Output of a DFT surrogate for possibly hypothetical materials

ML-r²SCAN+rVV10 run on interface between Pd(001) and Mo2N(001) finished: metal–substrate distance = 2.14 Å
ML-r²SCAN+rVV10 run on interface between Rh(001) and rock salt-type TaN(001) finished: metal–substrate distance = 2.02 Å
ML-r²SCAN+rVV10 run on interface between Ni(111) and NbC(001) finished: metal–substrate distance = 1.85 Å
ML-r²SCAN+rVV10 run on interface between Li(110) and B-terminated HfB2(0001) finished: metal–substrate distance = 1.56 Å
ML-r²SCAN+rVV10 run on interface between Ag(001) and RhSi(110) finished: metal–substrate distance = 1.71 Å
ML-r²SCAN+rVV10 run on TiN(001) on TiO2-ended SrTiO3(001) (cubic perovskite structure) finished: metal–substrate distance = 1.98 Å
ML-r²SCAN+rVV10 run on interface between W(110) and IrO2(110) finished: metal–substrate distance = 1.35 Å
ML-r²SCAN+rVV10 run on interface between Nb(110) and Sr2TiO4(001) finished: metal–substrate distance = 2.37 Å
ML-r²SCAN+rVV10 run on interface between Pt(111) and TaN-terminated ε-TaN-type TaN(0001) finished: metal–substrate distance = 2.08 Å
ML-r²SCAN+rVV10 run on Cr(110) on MgWO4(010) (wolframite structure) finished: metal–substrate distance = 1.57 Å
ML-r²SCAN+rVV10 run on interface between Pd(001) and ε-TaN-type TaN(10−11) finished: metal–substrate distance = 1.51 Å
ML-r²SCAN+rVV10 run on Tl(0001) on VC(001) (rock salt structure) finished: metal–substrate distance = 2.67 Å
ML-r²SCAN+rVV10 run on interface between Cu(001) and bixbyite-type In2O3(110) finished: metal–substrate distance = 1.79 Å
ML-r²SCAN+rVV10 run on interface between Rh(111) and TaN-terminated ε-TaN-type TaN(0001) finished: metal–substrate distance = 2.02 Å
ML-r²SCAN+rVV10 run on interface between Pd(111) and Ni2Si(101) finished: metal–substrate distance = 1.74 Å
ML-r²SCAN+rVV10 run on interface between TiN(001) and NbN(001) finished: metal–substrate distance = 2.35 Å
ML-r²SCAN+rVV10 run on interface between Ni(111) and MoB(110) finished: metal–substrate distance = 1.54 Å
ML-r²SCAN+rVV10 run on Co(0001) on TiSi2(111) (C54 structure) finished: metal–substrate distance = 1.52 Å
ML-r²SCAN+rVV10 run on RuAl(110) on Nb2O5(111) (B-type pentoxide structure) finished: metal–substrate distance = 1.47 Å
ML-r²SCAN+rVV10 run on Ca(111) on TaC(001) (rock salt structure) finished: metal–substrate distance = 2.45 Å
ML-r²SCAN+rVV10 run on interface between Cu(111) and C49-type TiSi2(010) finished: metal–substrate distance = 1.75 Å
ML-r²SCAN+rVV10 run on Ti(0001) on VN(110) (rock salt structure) finished: metal–substrate distance = 1.48 Å
ML-r²SCAN+rVV10 run on interface between Fe(110) and Ti-terminated Ti2SnC(0001) finished: metal–substrate distance = 2.30 Å
ML-r²SCAN+rVV10 run on interface between Ag(001) and SrF2(110) finished: metal–substrate distance = 2.74 Å